Cr1 Ni1 Pt3 in #63, platinum–nickel anti-site defect pair, charge: 0 by ML-DFT-r2SCAN => close anti-site pair energy 0.28 eV
Cs2MgZnAs2 in P4/nmm by ML-DFT-HSE06 => predicted band gap 1.23 eV
Mg1 Ni1 Sn5 in #123 by ML-DFT-r2SCAN => K0 60 GPa
amorphous C₇₄Si₁₁N₁₀H₅ (2.509 g/cm3) by ML-r²SCAN+rVV10 (remark: a learned potential made the glass) => Young's modulus 267 GPa
amorphous B₁₀Se₁₀S₈₀ (at.%) by ML-r²SCAN+rVV10 (remark: a learned potential made the glass) => density 2.23 g cm⁻³
Ge5 O6 S10 Sc30 Te9 in #8 by ML-DFT-r2SCAN => plasma frequency ωp 1.88 eV
As(01-12)/1L WSi₂N₄ by ML-r²SCAN+rVV10 with HSE06 band edges (remark: this method failed a lab check) => Schottky barrier height for electrons 1.42 eV
CdBe3S4 in R3m, (11-20) surface by ML-DFT-r2SCAN => specific surface energy 0.44 J/m2
amorphous (GeO₂)₀.₈₇₆(Ta₂O₅)₀.₁₂₄ by ML-DFT-r2SCAN (remark: a learned potential made the glass) => energy of formation -2.32 eV atom⁻¹
P4/nmm PrOI(001)/Fd-3m Ge(111) stack by ML-r²SCAN+rVV10 with HSE06 band edges (remark: 4f levels left out) => valence band discontinuity ΔEv (positive if higher in the film) -2.34 eV
DyZr3N2 in I4/mmm by ML-DFT-r2SCAN (remark: 4f levels left out) => predicted band gap 0.00 eV
Zr in the Pt matrix (T = 550 K) by ML-DFT-r2SCAN => grain boundary segregation free energy -0.20 eV
Mg2AlSbO6 in I4/m by ML-DFT-r2SCAN => average linear thermal expansivity at T = 300 K 8.1 10⁻⁶/K
Si–Al₀.₅In₀.₅P heterointerface, strained to Si₀.₂₅Ge₀.₇₅ (001) by ML-HSE06+SOC (remark: this method failed a lab check) => conduction band discontinuity ΔEc (positive if higher in the second layer) 0.63 eV
Li3SrNiBi5 in C2/m by ML-r²SCAN+rVV10 => K0 37.8 GPa
ZnTe₀.₃₁₂₅S₀.₆₈₇₅–GaAs heterointerface, strained to AlAs₀.₂₅P₀.₇₅ (001) by ML-HSE06+SOC (remark: this method failed a lab check) => conduction band discontinuity ΔEc (positive if higher in the second layer) -0.05 eV